Please note that all values here are machine-learned estimates of the indicated method's results, not actual calculations or measurements. Some random noise has been added.

The ML-estimated r2SCAN value of the work of separation after relaxation for the Pb(111)/MgO(110) (rock salt structure) interface with a sheet density of 8.7e14 C atoms per cm² (remark: not checked against measurements) is 0.6 J/m2.
Using ML-estimated r2SCAN, we find that the segregation energy (dopant energy at the best interface site minus that inside the semiconductor) for the WC (WC type)/Si(111) interface with the Nb_i defect (remark: an idealized interface) is -2.57 eV.
The ML-estimated r2SCAN+rVV10 work of separation (relaxed separated slabs minus the joined interface, per unit area, with the impurity on its preferred side) for Co(0001) on Mo2C(101) (ζ-Fe2N structure) with H at an areal density of 11.8 nm^-2 trapped beneath the film (remark: this method has passed no lab check, and failed one on pairs that react) is 2.7 J/m².
For reference, the ML-estimated r2SCAN interface segregation energy (referenced to the dopant inside the semiconductor, negative if the best interface site attracts it) for an interface between NbH2 and Si(110) containing a single Au interstitial (remark: an idealized interface) is -2.6 eV.
The ML-estimated r2SCAN value of the work of adhesion (energy per area to part the interface into relaxed surfaces, leaving the impurity where the energy is lower) for zircon-type HfSiO4(100) coated with Cu(111), with 2.6 atoms of Mn per square nanometre at the boundary (remark: not checked against measurements) is 0.82 J/m².
ML-estimated HSE06 predicts the interstitial trapping energy (energy before capture minus energy after, neutral charge states throughout) for interstitial Au attached to a dopant-vacancy complex of composition SeV in silicon to be 4.6 eV.
The table lists the ML-estimated r2SCAN segregation energy (final minus initial energy as the dopant leaves the semiconductor interior for the best interface site) for a single Te atom replacing Si where K meets Si(001) (remark: an idealized interface) as -2.52 eV.
Density functional theory with ML-estimated r2SCAN puts the segregation energy (best interface site versus semiconductor bulk, negative values favour pile-up) for an interstitial S atom located at the Si(001)/Pt3Ga (relaxed from COD 1523390) boundary (remark: an idealized interface) at about -1.5 eV.
Density functional theory with ML-estimated HSE06 puts the binding energy for a complex of one Nb atom in an interstitial position and interstitial Ni at nearest-neighbour separation in Si (Fd-3m) (remark: all defects neutral) at about 1.0 eV.
According to ML-estimated HSE06, the pairing energy (isolated neutral defects minus neutral pair, positive if bound) for monolayer MoTe2 containing a vacancy on the Mo sublattice and one Fe atom adsorbed on the sheet as nearest neighbours equals 2.6 eV.
Evaluating the interfacial segregation energy for substitutional S located at the Si(001)/amorphous In0.8Nb0.2O1.7 boundary (remark: an idealized interface; a learned potential made the glass) with ML-estimated r2SCAN gives -0.8 eV.
For reference, the ML-estimated r2SCAN relaxed separation work (lower of the values for leaving the impurity on the film or on the substrate) for the TiN(001)/rock salt-type MgO(110) boundary decorated with H at 0.56 monolayer coverage (remark: not checked against measurements) is about 0.30 J/m².
